Predictions of a model fitted to DFT for real and hypothetical materials.

When N_Se in TlAuSe (Cmcm, orthorhombic) is calculated with ML-r²SCAN+rVV10 with HSE06 band edges (remark: further charges may be stable), the acceptor ionization energy (0/-) is 0.36 eV.
When Pt_V in Ag2VO2(AsO4) (P-1, triclinic) is calculated with ML-r²SCAN with HSE06 band edges (remark: further charges may be stable), the acceptor ionization energy (0/-) is 1.60 eV.
We ran ML-r²SCAN with HSE06 band edges on K_Ba in BaSrZn2O2Se2 (P3m1, trigonal) (remark: further charges may be stable) and found that its acceptor ionization energy (0/-) is 0.43 eV.
We ran ML-r²SCAN with HSE06 band edges on C_O in YBiO3 (Pnma, orthorhombic) (remark: further charges may be stable) and found that its acceptor ionization energy (0/-) is 1.89 eV.
We ran ML-HSE06 on Al_Si in Na2ZrSi2O7 (P-1, triclinic) (remark: further charges may be stable) and found that its acceptor ionization energy (0/-) is 1.07 eV.
We ran ML-r²SCAN with HSE06 band edges on In_Y in Y4In4O11 (P1, triclinic) (remark: further charges may be stable) and found that its acceptor ionization energy (0/-) is 1.87 eV.
When F_i in CsCo2AgF8 (Pm, monoclinic) is calculated with ML-r²SCAN with HSE06 band edges (remark: further charges may be stable), the acceptor ionization energy (0/-) is 1.29 eV.
We ran ML-HSE06 on N on O's site in LiNbO2 (R3m) (remark: further charges may be stable) and found that its acceptor ionization energy (0/-) is 0.09 eV.
We ran ML-HSE06 on Li_Cd in CdIn2GeAs4 (I-42m, tetragonal) (remark: further charges may be stable) and found that its acceptor ionization energy (0/-) is 0.01 eV.
When Sn_Bi in Sr2MnBi2 (Cmc21, orthorhombic) is calculated with ML-HSE06 (remark: further charges may be stable), the acceptor ionization energy (0/-) is 0.19 eV.
We ran ML-HSE06 on Sn on O's site in YPO4 (I41/amd) (remark: further charges may be stable) and found that its acceptor ionization energy (0/-) is 4.94 eV.
When a vanadium substitutional on Bi in BaBi2B4O10 (P21/c, monoclinic) is calculated with ML-r²SCAN with HSE06 band edges (remark: further charges may be stable), the acceptor ionization energy (0/-) is 3.32 eV.
When Cr_Sb in InAl3SbAs3 (R3m, rhombohedral) is calculated with ML-HSE06 (remark: further charges may be stable), the acceptor ionization energy (0/-) is 0.49 eV.
When N on O's site in Ba(VO3)2 (Pa-3) is calculated with ML-HSE06 (remark: further charges may be stable), the acceptor ionization energy (0/-) is 2.27 eV.
We ran ML-r²SCAN+rVV10 with HSE06 band edges on N_Se in Zr3Sn2Se8 (C2/m, monoclinic) (remark: further charges may be stable) and found that its acceptor ionization energy (0/-) is 0.00 eV.
When v_Br in Rb3Y2Br9 (P21/c, monoclinic) is calculated with ML-DD-RSH-CAM (remark: further charges may be stable), the acceptor ionization energy (0/-) is 5.91 eV.
We ran ML-HSE06 on Sb_Te in HgCd2Te3 (Cmc21, orthorhombic) (remark: further charges may be stable) and found that its acceptor ionization energy (0/-) is 0.22 eV.
We ran ML-HSE06 on P_Se in Ag3AsSe4 (Pmn21, orthorhombic) (remark: further charges may be stable) and found that its acceptor ionization energy (0/-) is 0.48 eV.
We ran ML-r²SCAN with HSE06 band edges on O on P's site in YMg3AsP2 (Pnma) (remark: further charges may be stable) and found that its acceptor ionization energy (0/-) is 1.39 eV.
We ran ML-HSE06 on v_S in wurtzite-stannite Cu2HgSiS4 (remark: further charges may be stable) and found that its acceptor ionization energy (0/-) is 1.46 eV.
We ran ML-r²SCAN with HSE06 band edges on Bi_Co in Ce2Th3Co3Bi5Sb2 (C2/c, monoclinic) (remark: further charges may be stable) and found that its acceptor ionization energy (0/-) is 0.67 eV.
When Ba_Y in BaYCuSe3 (Cmcm, orthorhombic) is calculated with ML-HSE06 (remark: further charges may be stable), the acceptor ionization energy (0/-) is 0.01 eV.
When Zn_Sc in ScSbSe3 (P21/m, monoclinic) is calculated with ML-r²SCAN+rVV10 with HSE06 band edges (remark: further charges may be stable), the acceptor ionization energy (0/-) is 0.00 eV.
We ran ML-HSE06 on Au_Ta in Ba4Ta3AuCO15 (Cmmm, orthorhombic) (remark: further charges may be stable) and found that its acceptor ionization energy (0/-) is 0.73 eV.